Estimates for ideal, clean interfaces

## hexagonal YGa2 (0001)/hexagonal Mo2GaC (0001) interface
surrogate r2SCAN+rVV10 results
ideal work of separation: 3.75 J/m^2